According to ML-DFT-r2SCAN, Y7P6Au6O6 [Cm] has a room-temperature resistivity of 75 micro-ohm cm.
According to ML-DFT-r2SCAN, SrPd [Cmcm, #63] has a room-temperature resistivity of 24.0 micro-ohm cm.
According to ML-DFT-r2SCAN, VMo$_{6}$S$_{8}$ [P1, #1] has a room-temperature resistivity of 251 micro-ohm cm.
At the ML-DFT-r2SCAN level, Ba3Sr2Nb5S20 [P2] shows a room-temperature resistivity of 129 micro-ohm cm.
According to ML-DFT-r2SCAN, Sc$_{5}$GeO$_{5}$ [P6/mmm, #191] has a room-temperature resistivity of 46.0 micro-ohm cm.
At the ML-DFT-r2SCAN level, RuGe [Pnma] shows a room-temperature resistivity of 53 micro-ohm cm.
At the ML-DFT-r2SCAN level, Ti$_{3}$B$_{3}$N [Cmcm, #63] shows a room-temperature resistivity of 37.6 micro-ohm cm.
At the ML-DFT-r2SCAN level, Ho3Ga2GeBi2Pt [Pnma] shows a room-temperature resistivity of 63 micro-ohm cm.
At the ML-DFT-r2SCAN level, CuAu-I-type MnPt shows a room-temperature resistivity of 11.3 micro-ohm cm.
According to ML-DFT-r2SCAN, Zr$_{4}$CS$_{3}$ [Pmn2$_{1}$, #31] has a room-temperature resistivity of 58 micro-ohm cm.
According to ML-DFT-r2SCAN, CuC6 [P63/mmc] has a room-temperature resistivity of 6.3 micro-ohm cm.
At the ML-DFT-r2SCAN level, Ti$_{3}$Ta$_{5}$C$_{4}$ [P4$_{1}$2$_{1}$2, #92] shows a room-temperature resistivity of 57 micro-ohm cm.
According to ML-DFT-r2SCAN, HfCuPbAs [P4/nmm] has a room-temperature resistivity of 24.7 micro-ohm cm.
At the ML-PBEsol with spin–orbit coupling level, TaSb [P213] shows a room-temperature resistivity of 29.8 micro-ohm cm.
According to ML-DFT-r2SCAN, TiIr$_{3}$ [Pm$\bar{3}$m, #221] has a room-temperature resistivity of 12.6 micro-ohm cm.
At the ML-DFT-PBEsol level, Fe2CoZn [F-43m] shows a room-temperature resistivity of 8.9 micro-ohm cm.